ML estimates for materials that may not exist (not simulated directly)

Tl2Hg3Te4 in C2/c, (001) surface by ML-r2SCAN+rVV10 -> ionization potential 4.91 eV
Zn3Lu on amorphous ZrO2 by ML-r2SCAN (remark: a learned potential made the glass; this method failed a lab check) -> effective work function 3.65 eV
SrCo₂Ge₂ in I4/mmm, No. 139, V(Sr)×, μ_Sr at the Sr-rich limit by ML-r2SCAN -> formation energy 3.53 eV
magnesium phosphide (Mg₃P₂) in P4₂/nmc, No. 137 by ML-r2SCAN (remark: without LO-TO splitting) -> highest zone-center phonon 400 cm-1
Fm-3m RbCl(100) on Pmn21 Te2SO7(010) by ML-r2SCAN+rVV10 with HSE06 band edges -> valence offset (film less substrate) 2.28 eV
ZrMgZn3 in Cmcm by ML-r2SCAN -> shear modulus 49.1 GPa
Al₀.₉₃₇₅In₀.₀₆₂₅N/GaN heterojunction (substrate: ZnO(0001)) by ML-HSE06 with spin–orbit coupling (remark: this method failed a lab check) -> hole barrier from the first layer into the second -0.47 eV
amorphous In71P29 oxynitride with 50% N by ML-r2SCAN+rVV10 (remark: a learned potential made the glass) -> density 5.89 g/cm³